- Tc₃Mo gate electrode on a-Al₂O₃: ML-r²SCAN (remark: a learned potential made the glass) ideal work of separation with unrelaxed surfaces 2.24 J m⁻²
- crystalline Ti₃Ba gate electrode on a-ZrO₂, with 4.5 O/nm² at the interface: ML-r²SCAN (remark: a learned potential made the glass) ideal work of separation with unrelaxed surfaces 3.50 J m⁻²
- ZrHf gate electrode on a-SiO₂: ML-r²SCAN (remark: a learned potential made the glass) ideal work of separation with unrelaxed surfaces 3.23 J m⁻²
- crystalline Hf₃NbN₄ gate electrode on a-HfO₂, with 4.5 O/nm² at the interface: ML-r²SCAN (remark: a learned potential made the glass) ideal work of separation with unrelaxed surfaces 5.35 J m⁻²
- crystalline Hf3WC4 on amorphous Al2O3 with 7 O/nm² between them: ML-r²SCAN (remark: a learned potential made the glass) ideal work of separation with unrelaxed surfaces 1.88 J m⁻²
- CoBe on amorphous HfO2: ML-r²SCAN (remark: a learned potential made the glass) ideal work of separation with unrelaxed surfaces 3.10 J m⁻²
- RuSr gate electrode on a-HfO₂: ML-r²SCAN (remark: a learned potential made the glass) ideal work of separation with unrelaxed surfaces 2.33 J m⁻²
- crystalline OsRu gate electrode on a-Al₂O₃: ML-r²SCAN (remark: a learned potential made the glass) ideal work of separation with unrelaxed surfaces 1.39 J m⁻²
- crystalline Ni₃Al gate electrode on a-HfO₂: ML-r²SCAN (remark: a learned potential made the glass) ideal work of separation with unrelaxed surfaces 1.76 J m⁻²
- largely disordered Zr₃Ca gate electrode on a-Al₂O₃, with 2 O/nm² at the interface: ML-r²SCAN (remark: a learned potential made the glass) ideal work of separation with unrelaxed surfaces 3.77 J m⁻²
- crystalline CuNb gate electrode on a-Al₂O₃, with 2 O/nm² at the interface: ML-r²SCAN (remark: a learned potential made the glass) ideal work of separation with unrelaxed surfaces 2.75 J m⁻²
- largely disordered IrLu on amorphous HfO2: ML-r²SCAN (remark: a learned potential made the glass) ideal work of separation with unrelaxed surfaces 4.39 J m⁻²
- Mo₃Sr gate electrode on a-HfSiO₄: ML-r²SCAN (remark: a learned potential made the glass) ideal work of separation with unrelaxed surfaces 2.07 J m⁻²
- crystalline HfMoC₂ gate electrode on a-Al₂O₃: ML-r²SCAN (remark: a learned potential made the glass) ideal work of separation with unrelaxed surfaces 1.42 J m⁻²
- W3Re on amorphous Al2O3: ML-r²SCAN (remark: a learned potential made the glass) ideal work of separation with unrelaxed surfaces 2.52 J m⁻²
- crystalline Ru3Zr on amorphous HfSiO4: ML-r²SCAN (remark: a learned potential made the glass) ideal work of separation with unrelaxed surfaces 2.28 J m⁻²
- largely disordered Ca3Sc on amorphous Al2O3: ML-r²SCAN (remark: a learned potential made the glass) ideal work of separation with unrelaxed surfaces 3.64 J m⁻²
- crystalline HfOsC₂ gate electrode on a-HfO₂, with 4.5 O/nm² at the interface: ML-r²SCAN (remark: a learned potential made the glass) ideal work of separation with unrelaxed surfaces 3.36 J m⁻²
- crystalline MgNb on amorphous Al2O3: ML-r²SCAN (remark: a learned potential made the glass) ideal work of separation with unrelaxed surfaces 2.49 J m⁻²
- crystalline W₃YC₄ gate electrode on a-HfO₂, with 7 O/nm² at the interface: ML-r²SCAN (remark: a learned potential made the glass) ideal work of separation with unrelaxed surfaces 2.92 J m⁻²
- crystalline Zr₃AlN₄ gate electrode on a-ZrO₂, with 2 O/nm² at the interface: ML-r²SCAN (remark: a learned potential made the glass) ideal work of separation with unrelaxed surfaces 4.53 J m⁻²
- crystalline Ca₃Mg gate electrode on a-HfO₂, with 7 O/nm² at the interface: ML-r²SCAN (remark: a learned potential made the glass) ideal work of separation with unrelaxed surfaces 3.10 J m⁻²
- Nb3Ir on amorphous ZrO2 with 7 O/nm² between them: ML-r²SCAN (remark: a learned potential made the glass) ideal work of separation with unrelaxed surfaces 3.28 J m⁻²
- LaSr gate electrode on a-HfSiO₄: ML-r²SCAN (remark: a learned potential made the glass) ideal work of separation with unrelaxed surfaces 2.69 J m⁻²